| Compound | Symmetry | System | Theory | Remark | Result |
|---|---|---|---|---|---|
| Ge (110)–Cr3Si interface | - | - | ML-r2SCAN with HSE06 band edges | this method failed a lab check | electron barrier height 0.5 eV |
| orthorhombic CuLu2O6V2 | P212121, orthorhombic | - | ML-r2SCAN meta-GGA | - | static relative permittivity 16 |
| TlFeF6 | R-3 | (01-12) surface | ML-r2SCAN+U | - | ionisation energy 9.6 eV |
| a-Ge5In4Se26Hf65 | - | - | ML-r2SCAN meta-GGA | a learned potential made the glass | static dielectric constant 18 |